Estimated by a model fitted to DFT

{"compound": "zinc-blende GaAs", "space_group": "F-43m", "system": "Fe on Ga's site next to a vacancy of Ga", "method": "ML-estimated HSE06", "remark": "shallow levels aren't counted", "transition level below conduction band (+1/0) [eV]": 1.28}
{"compound": "wurtzite AlN", "system": "Be_i-B_Al associate", "method": "surrogate HSE06", "remark": "shallow levels aren't counted", "transition level above valence band (+2/0) [eV]": 3.8}